Q: What does ML-r2SCAN give for Mn3Ni in P63/mmc?
A: The permittivity at 633 nm (ε1) is 5.1.

Q: What does ML-r2SCAN give for Zr2N2Po in P63/mmc?
A: The permittivity at 633 nm (ε1) is 5.1.